Surrogate-model predictions

SiC (F-43m), P(i) carrying total charge +2, 3C | ML-predicted r2SCAN | activation energy for migration 2.16 eV